At the ML-HSE level, NaAg3Ta4O12 [R3c] shows an estimated band gap of 3.6 eV.

At the ML-PBEsol with spin–orbit coupling level, La2IrSn8 [P4/mmm, #123] shows a phonon-limited resistivity at 300 K of 39 μΩ cm.

At the ML-r²SCAN level, Ta2Co/Si(111), with segregated Ca shows an interface energy of 0.1 J/m².

At the ML-r²SCAN+rVV10 level, a neutral vacant S site in Sr3CuBi3Au2S3O6 [P-1, #2] (μ_S at the S-rich limit) shows a formation energy of 2.2 eV.

At the ML-HSE06 with spin–orbit coupling level, the junction between In0.0625Al0.9375As and Al0.125Ga0.875As0.625P0.375 (substrate: GaAs(110)) (remark: this method failed a lab check) shows an electron barrier from the first layer into the second of 0.1 eV.

According to ML-r²SCAN+rVV10, the (110) surface of Tl2SCl4 [P4/mmm] has a surface energy of 0.2 J/m2.

According to ML-r²SCAN, a (100) slab of ZrSi (zirconium monosilicide) [Pnma, #62] has a work function of 3.1 eV.

According to ML-r²SCAN+rVV10, a Ca(001) coating on C-terminated Ti3AlC(001) (antiperovskite type) (remark: this method failed a lab check) has a work of separation of 1.6 J/m².

According to ML-r²SCAN+rVV10, HfTh3Ti4S16 [P2/m] has an estimated band gap of 0.9 eV.

According to ML-RPBE, the (10-10) surface of KYS2 [P63/mmc] has an adsorption energy of N by RPBE of 2.0 eV.

According to ML-r²SCAN, amorphous SiO2/HfO2 with an oxide layer of 75% Tb and 25% P (remark: a learned potential made the glass; this method failed a lab check; the HfO2 is largely crystalline) has a threshold shift of -0.36 V.

At the ML-HSE06 with spin–orbit coupling level, In0.0625Ga0.9375Sb/In0.4375Ga0.5625Sb on InAs(001) (remark: this method failed a lab check) shows a hole barrier from the first layer into the second of -0.1 eV.